{"compound": "MgO–SiO2–Y2O3 glass (47.6 mol% MgO, 44.3 mol% SiO2, 8.1 mol% Y2O3)", "method": "ML-DFT (r2SCAN)", "remark": "a learned potential made the glass", "estimated band gap (tail states included) [eV]": 4.4}